Surrogate-model predictions for known or invented materials

ML-RPBE run on FeCr7Sb8 (space group Pm), (20-1) surface finished: DFT-RPBE adsorption energy E_ads of H = -0.10 eV
an ML model of the study of adsorption in HSE06+D4 (starting from r2SCAN's structures) run on Fe2W3O12 (space group Ia-3d), (110) surface finished: energy of adsorption of OH from the D4-corrected HSE06 hybrid functional = 1.98 eV
ML-RPBE run on tetragonal YZnAl2 (space group P4/mmm), (111) face finished: ΔE_CO* (RPBE) = -0.90 eV
an ML model of the study of adsorption in HSE06+D4 (starting from r2SCAN's structures) run on tetragonal Ti4MnB2PdC3 (space group P-4), (101) face finished: H* adsorption energy ΔE_ads (hybrid DFT, HSE06+D4) = -1.01 eV
an ML model of the study of adsorption in HSE06 (starting from r2SCAN's structures) run on tetragonal PdFe6In (space group P4/mmm), (100) face finished: hydrogen adsorption energy calculated with the HSE06 hybrid functional = -0.72 eV
ML-RPBE run on cubic Zn3SbPo4 (space group P-43m), (100) face finished: DFT-RPBE adsorption energy E_ads of H = 0.34 eV
an ML model of the study of adsorption in HSE06 (starting from r2SCAN's structures) run on orthorhombic NbVSeO3 (space group Cmmm), (010) face finished: energy of adsorption of CO from the Heyd–Scuseria–Ernzerhof (HSE06) functional = -0.33 eV
an ML model of the study of adsorption in HSE06+D4 (starting from r2SCAN's structures) run on Pd5Se2 (space group C2/c), (100) surface finished: H* adsorption energy ΔE_ads (hybrid DFT, HSE06+D4) = -0.33 eV
an ML model of the study of adsorption in HSE06+D4 (starting from r2SCAN's structures) run on MgPt3Zn2 (space group P4/mmm), (113) surface finished: S* adsorption energy ΔE_ads (hybrid DFT, HSE06+D4) = -1.69 eV
ML-RPBE run on orthorhombic MgTcRuB2 (space group Pmc21), (100) face finished: DFT-RPBE adsorption energy E_ads of H = -0.67 eV
ML-DFT-r2SCAN run on orthorhombic MoPt4 (space group Pnnm), (211) face finished: ΔE_Cl* (r2SCAN) = -1.58 eV
an ML model of the study of adsorption in HSE06 (starting from r2SCAN's structures) run on Zr2FePd (space group P4/mmm), (001) surface finished: fluorine adsorption energy calculated with the HSE06 hybrid functional = -2.26 eV